Estimated by a model fitted to DFT

formula & symmetry & system & functional & remark & result \\
\hline
α-Al2O3 & R-3c & In on Al's site next to W on Al's site & ML-HSE06 & shallow levels aren't counted & trap level E$_{t}$ − E$_{v}$ (+2/+3) 2.45 eV \\
baddeleyite-type HfO$_{2}$ & - & defect pair of a cobalt interstitial defect and a substitutional strontium impurity at the hafnium site & estimated HSE06 & shallow levels aren't counted & trap level E$_{t}$ − E$_{v}$ (−1/0) 3.28 eV \\